amorphous Si88Zn12 oxide
functional: ML-r2SCAN+rVV10
remark: a learned potential made the glass
density: 2.44 g/cm³

amorphous Mg64In17Ga11Sn8 oxide
functional: ML-r2SCAN+rVV10
remark: a learned potential made the glass
density: 4.52 g/cm³

glassy germanium-silicon-sulfur (27 at.% Ge, 19 at.% Si and 54 at.% S)
functional: ML-r2SCAN+rVV10
remark: a learned potential made the glass
density: 2.74 g/cm³

glassy Si21.8Zn6.8B5.6Ca3.4O62.3
functional: ML-r2SCAN+rVV10
remark: a learned potential made the glass
density: 2.70 g/cm³

glassy germanium-antimony-tellurium-selenium (22 at.% Ge, 8 at.% Sb, 44 at.% Te and 26 at.% Se)
functional: ML-r2SCAN+rVV10
remark: a learned potential made the glass
density: 5.11 g/cm³

glassy Zr22.2P9.5O68.3
functional: ML-r2SCAN+rVV10
remark: a learned potential made the glass
density: 4.46 g/cm³

glassy Te22.8Ba15.8O61.4
functional: ML-r2SCAN+rVV10
remark: a learned potential made the glass
density: 5.28 g/cm³

non-crystalline iron-cobalt-tantalum-phosphorus (51 at.% Fe, 18 at.% Co, 5 at.% Ta and 26 at.% P)
functional: ML-r2SCAN
remark: a learned potential made the glass
density: 7.90 g/cm³

glassy germanium-tellurium-selenium (23 at.% Ge, 50 at.% Te and 27 at.% Se)
functional: ML-r2SCAN+rVV10
remark: a learned potential made the glass
density: 5.00 g/cm³

non-crystalline iron-cobalt-tantalum-zirconium (71 at.% Fe, 13 at.% Co, 11 at.% Ta and 5 at.% Zr)
functional: ML-r2SCAN
remark: a learned potential made the glass
density: 9.19 g/cm³

amorphous B65Lu35 oxide
functional: ML-r2SCAN+rVV10
remark: a learned potential made the glass
density: 5.11 g/cm³

non-crystalline iron-bismuth-boron (75 at.% Fe, 14 at.% Bi and 11 at.% B)
functional: ML-r2SCAN
remark: a learned potential made the glass
density: 8.30 g/cm³